Surrogate-model predictions

{"compound": "Tm(0001) [P6_3/mmc] grown on Ir(110) [Fm-3m]", "method": "surrogate r²SCAN+rVV10", "work of separation per unit area [J m-2]": 5.46}
{"compound": "P63/mmc NiSb(10-10) on P63/mmc Ti(0001)", "method": "surrogate r²SCAN+rVV10", "work of separation per unit area [J m-2]": 3.14}
{"compound": "Co(10-10) [P6_3/mmc] grown on BaAgSb(10-10) [P6_3/mmc]", "method": "surrogate r²SCAN+rVV10", "remark": "this method failed a lab check: work of separation", "work of separation per unit area [J m-2]": 1.49}
{"compound": "V2GaC(0001) [P6_3/mmc] grown on IrF3(0001) [R-3c]", "method": "surrogate r²SCAN+rVV10", "remark": "this method failed a lab check: work of separation", "work of separation per unit area [J m-2]": 4.66}
{"compound": "interface between Ni(111) and N-ended Ti3AlN(001)", "method": "surrogate r²SCAN+rVV10", "remark": "this method has passed no lab check, and failed one on pairs that react", "interface separation energy [J m-2]": 3.77}
{"compound": "ZrC(100) [Fm-3m] grown on Ti3AlC(100) [Pm-3m]", "method": "surrogate r²SCAN+rVV10", "work of separation per unit area [J m-2]": 2.78}
{"compound": "Er(0001) [P6_3/mmc] grown on Ga(001) [Cmce]", "method": "surrogate r²SCAN+rVV10", "work of separation per unit area [J m-2]": 2.81}
{"compound": "GaS(0001) [P6_3/mmc] grown on LaCuO2(11-20) [R-3m]", "method": "surrogate r²SCAN+rVV10", "work of separation per unit area [J m-2]": 0.34}